Machine-learning estimates, not calculations

Q: What does ML-HSE06 give for Li on Al's site next to Zn on Al's site in alpha-Al2O3 in R-3c?
A: The pairing energy (isolated defects minus complex) for Li$_{\mathrm{Al}}$′′ + Zn$_{\mathrm{Al}}$′ → (Li$_{\mathrm{Al}}$–Zn$_{\mathrm{Al}}$)′′′ is -0.94 eV.

Task: estimate the surrogate HSE06 result for the Au–S complex (AuSi–SC) in 4H-silicon carbide (remark: shallow levels aren't counted).
Answer: (0/-1) CTL below the CBM 1.1 eV